Surrogate-model predictions

At the ML-estimated r2SCAN+rVV10 level, Fm-3m CaF2(110) on Cmc21 Zn2PN3(100) shows an interface separation energy of 0.84 J/m^2.

At the ML-estimated r2SCAN+rVV10 level, a film of Mo2C(010) on Be(0001) shows an interface separation energy of 4.21 J/m^2.

According to ML-estimated r2SCAN+rVV10, a film of ZrSi(010) on Pt2Si(101) has an interface separation energy of 2.82 J/m^2.

According to ML-estimated r2SCAN+rVV10, P63/mmc Hf2S(0001) on P4/nmm InBi(001) has an interface separation energy of 2.25 J/m^2.

According to ML-estimated r2SCAN+rVV10, a film of YP(100) on TiB(001) has an interface separation energy of 1.94 J/m^2.

According to ML-estimated r2SCAN+rVV10, a film of NdRhO3(100) on cubic ZnS(100) has an interface separation energy of 1.62 J/m^2.

At the ML-estimated r2SCAN+rVV10 level, a film of ScAl3(100) on YNiSb(100) (remark: this method failed a lab check: work of separation) shows an interface separation energy of 2.47 J/m^2.

At the ML-estimated r2SCAN+rVV10 level, a film of ScPt(110) on BaAg2(112) shows an interface separation energy of 1.57 J/m^2.

At the ML-estimated r2SCAN+rVV10 level, a film of CuSe2(010) on ferroelectric orthorhombic ZrO2(210) (remark: this method failed a lab check: work of separation) shows an interface separation energy of 0.66 J/m^2.

According to ML-estimated r2SCAN+rVV10, a film of Pd3B(001) on MgPd(110) has an interface separation energy of 3.02 J/m^2.

At the ML-estimated r2SCAN+rVV10 level, Y(0001) on Ni2Si(101) (Co2Si structure) (remark: this method has passed no lab check, and failed one on pairs that react) shows a work of interfacial separation per unit area of 3.63 J/m^2.

According to ML-estimated r2SCAN+rVV10, a film of YB2(10-11) on LaSn3(110) has an interface separation energy of 2.17 J/m^2.

According to ML-estimated r2SCAN+rVV10, a film of NbIr3(110) on Nb2O5(100) (remark: this method failed a lab check: work of separation) has an interface separation energy of 2.31 J/m^2.

According to ML-estimated r2SCAN+rVV10, a film of VN(100) on Hf3AlN(021) has an interface separation energy of 3.44 J/m^2.

At the ML-estimated r2SCAN+rVV10 level, a film of TmMg(100) on Mg(0001) shows an interface separation energy of 1.71 J/m^2.

According to ML-estimated r2SCAN+rVV10, a film of Al(100) on Na2PtO2(010) (remark: this method failed a lab check: work of separation) has an interface separation energy of 1.05 J/m^2.

At the ML-estimated r2SCAN+rVV10 level, P21/c TaON(111) on Pnma YCuS2(100) shows an interface separation energy of 1.29 J/m^2.

According to ML-estimated r2SCAN+rVV10, R-3m CuRhO2(10-14) on Fm-3m NaF(100) has an interface separation energy of 0.33 J/m^2.

At the ML-estimated r2SCAN+rVV10 level, an Ag(001)/GaPO4(01−12) stack (remark: this method failed a lab check: a work of adhesion's change between two substrates) shows a work of interfacial separation per unit area of 0.54 J/m^2.

At the ML-estimated r2SCAN+rVV10 level, a film of cubic TaN(100) on Pt(100) shows an interface separation energy of 4.43 J/m^2.

According to ML-estimated r2SCAN+rVV10, Fm-3m DyH2(111) on Pnma MoO3(100) (remark: this method failed a lab check: work of separation) has an interface separation energy of 2.4 J/m^2.

According to ML-estimated r2SCAN+rVV10, a Ti(0001)/TiAl-terminated Ti3AlN(001) stack (remark: this method has passed no lab check, and failed one on pairs that react) has a work of interfacial separation per unit area of 3.59 J/m^2.

According to ML-estimated r2SCAN+rVV10, a film of Cs(100) on Ta2AlC(0001) has an interface separation energy of 0.85 J/m^2.

According to ML-estimated r2SCAN+rVV10, a film of Ta2N(0001) on hexagonal GaN(10-10) (remark: this method failed a lab check: work of separation) has an interface separation energy of 4.12 J/m^2.